A fitted model's guesses (not first-principles results).

1. a-Zr₀.₆₂Al₀.₂₄Hf₀.₁₄O₁.₈₈: ML-r²SCAN+rVV10 (remark: a learned potential made the glass) density 5.7 g/cm³
2. a-Y₀.₅₇Al₀.₃₆La₀.₀₇Ox: an ML model of a learned potential density 4.5 g/cm³
3. Bi3 Cd4 Rb1 [No. 123]: ML-r2SCAN energy of formation -0.2 eV per atom
4. P6/mmm BaAg5(11-21) on Fm-3m TbAs(100): ML-r²SCAN+rVV10 (remark: this method failed a lab check) work of separation 1.1 J/m²
5. Mg1 Mn1 O4 Sc1 [No. 15]: ML-HSE06 electronic permittivity 3.9
6. two-layer AsI₃: ML-r²SCAN+rVV10 (remark: this method failed a lab check) work of separation 0.21 J/m²
7. lanthanum mononitride (100) surface [No. 225], from the bulk band edges: ML-HSE06 ionization potential 3.1 eV
8. Ba2 Fe1 In1 O6 (331) surface [No. 225]: ML-r²SCAN+rVV10 work function 5.1 eV